Predictions of a model fitted to DFT for known or invented materials (not first-principles results).

La5Ga4P3Pb (Cm) | ML-r2SCAN+rVV10 | formation energy with spin-orbit coupling -1.13 eV/atom
Al2Sb2Ti5 (Cmce, #64) | ML-DFT-r2SCAN | formation energy with spin-orbit coupling -0.49 eV/atom
GdMo2O12Sr4Y (I4/mmm, #139) | ML-r2SCAN+U | formation energy with spin-orbit coupling -3.04 eV/atom
BiS2SbTe (R3m, #160) | ML-r2SCAN+rVV10 | formation energy with spin-orbit coupling -0.24 eV/atom
AgF6RbSi (P42nm, #102) | ML-DFT-r2SCAN | formation energy with spin-orbit coupling -2.92 eV/atom
Co8Ir27Mg9P4 (P21/c, #14) | ML-DFT-r2SCAN | formation energy with spin-orbit coupling -0.27 eV/atom
C6H8RuClO2 (P21/c, #14) | ML-r2SCAN+rVV10 | formation energy with spin-orbit coupling -0.31 eV/atom
Rb6S6U (R-3, #148) | ML-r2SCAN+rVV10 | formation energy with spin-orbit coupling -1.50 eV/atom
La4N3Ta3V2 (C2/c, #15) | ML-DFT-r2SCAN | formation energy with spin-orbit coupling -0.78 eV/atom
Cr3RuZr2 (P63/mmc, #194) | ML-DFT-r2SCAN | formation energy with spin-orbit coupling -0.10 eV/atom
Sr2ZnIrO6 (Fm-3m) | ML-DFT-r2SCAN | formation energy with spin-orbit coupling -2.03 eV/atom
Zr8Ga2Sb (P2/c) | ML-DFT-r2SCAN | formation energy with spin-orbit coupling -0.39 eV/atom